According to ML-r2SCAN+rVV10 with HSE06 band edges, cubic NaCl(100) with a face-centered cubic Pt(111) overlayer (remark: this method failed a lab check) has a Schottky barrier Φ_n of 3.41 eV. According to ML-r2SCAN+rVV10 with HSE06 band edges, P63/mmc Ti2AlN(0001) on Fm-3m RaF2(111) (remark: this method failed a lab check) has a Schottky barrier Φ_n of 1.44 eV.